ML estimates for materials that may not exist (not simulated directly):

Pd8Al2Zn (C2/m, monoclinic) by ML-r2SCAN meta-GGA -> interconnect figure of merit ρλ 13.7 ×10⁻¹⁶ Ω m²
HfTi2Sb2 (P4/mbm, tetragonal) by ML-r2SCAN meta-GGA -> interconnect figure of merit ρλ 31.4 ×10⁻¹⁶ Ω m²
Mg2Pt3Cu2 (Cmmm, orthorhombic) by ML-r2SCAN meta-GGA -> interconnect figure of merit ρλ 12.1 ×10⁻¹⁶ Ω m²
Sc3Ga3Ni4Ag8 (P4/mmm, tetragonal) by ML-r2SCAN meta-GGA -> interconnect figure of merit ρλ 14.0 ×10⁻¹⁶ Ω m²
Ca3Pt2In4 (C2/m, monoclinic) by ML-r2SCAN meta-GGA -> interconnect figure of merit ρλ 21.0 ×10⁻¹⁶ Ω m²
BaIn3 (Pm-3m, cubic) by ML-r²SCAN+rVV10 -> interconnect figure of merit ρλ 13.7 ×10⁻¹⁶ Ω m²
ZnCaMo (Amm2, orthorhombic) by ML-r2SCAN meta-GGA -> interconnect figure of merit ρλ 19.0 ×10⁻¹⁶ Ω m²
Al3Ag (C2/m, monoclinic) by ML-r2SCAN meta-GGA -> interconnect figure of merit ρλ 8.0 ×10⁻¹⁶ Ω m²
ZrAuZnGa (Pmmm) by ML-r2SCAN meta-GGA -> interconnect figure of merit ρλ 12.7 ×10⁻¹⁶ Ω m²
Ga5AgGe (P4/mmm, tetragonal) by ML-r2SCAN meta-GGA -> interconnect figure of merit ρλ 8.7 ×10⁻¹⁶ Ω m²
Cu3Mn (C2/m, monoclinic) by ML-r2SCAN meta-GGA -> interconnect figure of merit ρλ 10.2 ×10⁻¹⁶ Ω m²
ScPd2B (P6_222, hexagonal) by ML-r2SCAN meta-GGA -> interconnect figure of merit ρλ 73 ×10⁻¹⁶ Ω m²
Pd6Au5Sn (Immm, orthorhombic) by ML-r2SCAN meta-GGA -> interconnect figure of merit ρλ 14.5 ×10⁻¹⁶ Ω m²
Sc2NiTi (Fm-3m, cubic) by ML-r2SCAN meta-GGA -> interconnect figure of merit ρλ 19.6 ×10⁻¹⁶ Ω m²
LaPd3SnB (Cmcm) by ML-r2SCAN meta-GGA -> interconnect figure of merit ρλ 18.9 ×10⁻¹⁶ Ω m²
HfPdNi (P-62c) by ML-r2SCAN meta-GGA -> interconnect figure of merit ρλ 18.9 ×10⁻¹⁶ Ω m²